Within ML-r2SCAN with HSE06 band edges, a N dopant on an O site in stannic oxide (SnO2) (Pbcn) (remark: further charges may be stable) is found to have a transition level above valence band (0/-1) of 2.83 eV.
Within ML-HSE06 on a learned potential's paths, O migration by the interstitial mechanism in MgBeO2 (P63mc) (charge: 2, path: the easiest) is found to have a migration barrier of 0.70 eV.
Within ML-HSE06+D3, (S12)(TiO2) (R-3m) is found to have a formation energy of -0.45 eV/atom.
Within ML-r2SCAN+rVV10, the (001) face of Mn2BiTe (I4/mmm) is found to have a surface energy of 0.27 J/m2.
Within ML-r2SCAN with HSE06's shift, amorphous Y46Sr42Mg12 oxide (remark: a learned potential made the glass; this method failed a lab check) is found to have a predicted Tauc gap of 4.54 eV.
Within ML-r2SCAN, Ba7Mg3Cd14Bi2Sb14 (C2) is found to have a hole mass of 0.49 m_e.
The (001) face of Mn7FeSi13Ir14Rh (P4mm) was studied in ML-r2SCAN, where its surface energy equals 1.82 J/m2.
Within ML-r2SCAN with HSE06 band edges, V3Sn on a F-terminated diamond(001) substrate (remark: this method failed a lab check) is found to have an electron barrier of 0.93 eV.
Within ML-r2SCAN+U, K2NaMgO4 (Fddd) is found to have an electron effective mass of 6.8 m_e.
Within ML-r2SCAN, Zr3Cu3O (Fd-3m) is found to have a shear modulus of 68 GPa.
Within ML-r2SCAN+rVV10, CsHBrI (P-42_1m) (remark: without LO-TO splitting) is found to have a highest zone-center phonon of 1213 cm-1.
Within ML-r2SCAN, CaAl2Te2S2 (R-3m) is found to have an electronic permittivity by r2SCAN of 5.25.